Surrogate-model predictions

ML-predicted HSE06 gives As on Si's site next to Bi on Si's site in zinc-blende SiGe (an ordered alloy) (remark: shallow levels aren't counted) a transition level above valence band (+2/0) of 0.75 eV. surrogate HSE06 gives C at a site normally held by Se with substitutional Nb on the W site as its nearest neighbour in 2H-WSe2 (remark: shallow levels aren't counted) a E(-1/-2) − E_VBM of 1.09 eV. ML-predicted HSE06 predicts that a complex of an As_Si substitution and a Na atom at an interstitial site in silicon (remark: shallow levels aren't counted) has a position of the +2/0 level above the VBM of 0.87 eV. ML-HSE06 predicts that a complex of Si at a site normally held by Ge and Mo on the Ge sublattice at nearest-neighbour separation in rutile GeO2 in P42/mnm (remark: shallow levels aren't counted) has a E(+2/+1) − E_VBM of 2.28 eV.